| Formula | Functional | Remark | ΔEc (second layer relative to the first layer) [eV] |
|---|---|---|---|
| BaHf0.75Ti0.25O3/LaAl0.75Lu0.25O3 grown on Ba0.5Pb0.5Hf0.25Sn0.75O3(001) | an ML model of a dielectric-dependent hybrid+SOC | this method failed a lab check | 1.79 |
| SrZrO3/PbTiO3 grown on KTaO3(001) | an ML model of a dielectric-dependent hybrid+SOC | this method failed a lab check | -1.95 |
| β-Al0.25In0.25Ga1.5O3/β-Al0.75Ga1.25O3 on β-Al0.25In0.25Ga1.5O3(001) | an ML model of a dielectric-dependent hybrid+SOC | this method failed a lab check | 0.57 |
| SrSnO3/LaGa0.5Sc0.5O3 on LaScO3(001) | an ML model of a dielectric-dependent hybrid+SOC | this method failed a lab check | 2.78 |
| β-(Al0.75Ga0.25)2O3/β-(Al0.75In0.25)2O3 grown on β-Ga2O3(010) | an ML model of a dielectric-dependent hybrid+SOC | this method failed a lab check | -0.66 |
| Y0.5Bi0.5Al0.25In0.75O3/NaSbO3 grown on KNbO3(001) | an ML model of a dielectric-dependent hybrid+SOC | this method failed a lab check | -2.68 |
| LaAl0.25Sc0.75O3/Ba0.5Sr0.5Sn0.75Ge0.25O3 grown on PbHf0.25Sn0.75O3(001) | an ML model of a dielectric-dependent hybrid+SOC | this method failed a lab check | -3.63 |
| SrSnO3/LaScO3 grown on SrTiO3(001) | an ML model of a dielectric-dependent hybrid+SOC | this method failed a lab check | 2.37 |
| β-(Al0.25Ga0.75)2O3/β-Al0.5In0.25Ga1.25O3 grown on β-Al0.75In0.5Ga0.75O3(001) | an ML model of a dielectric-dependent hybrid+SOC | this method failed a lab check | -0.14 |
| SrSn0.25Ti0.75O3/K0.5Ag0.5TaO3 on KTaO3(001) | an ML model of a dielectric-dependent hybrid+SOC | this method failed a lab check | 0.01 |
| β-Ga2O3/β-(Al0.625Ga0.375)2O3 grown on β-Ga2O3(001) | an ML model of a dielectric-dependent hybrid+SOC | this method failed a lab check | 1.09 |
| PbTiO3/Ba0.5Sr0.5Sn0.75Ge0.25O3 grown on LaScO3(001) | an ML model of a dielectric-dependent hybrid+SOC | this method failed a lab check | -0.65 |
| β-Al1.25In0.25Ga0.5O3/β-(Al0.125Ga0.875)2O3 grown on β-AlIn0.5Ga0.5O3(010) | an ML model of a dielectric-dependent hybrid+SOC | this method failed a lab check | -0.50 |
| BiInO3/La0.5Y0.5Al0.75Sc0.25O3 grown on SrTiO3(001) | an ML model of a dielectric-dependent hybrid+SOC | this method failed a lab check | 2.24 |
| Sr0.5Pb0.5Zr0.75Ti0.25O3/YInO3 grown on KTaO3(001) | an ML model of a dielectric-dependent hybrid+SOC | this method failed a lab check | 0.59 |
| CaZrO3/AgTaO3 grown on KNbO3(001) | an ML model of a dielectric-dependent hybrid+SOC | this method failed a lab check | -1.93 |